# Approximate values from a learned model for known or invented materials (not first-principles results)

We ran ML-HSE06, on the structure from r²SCANh on Ba2SrTeO6 in R-3 and found that its electronic permittivity in HSE06 is 3.4.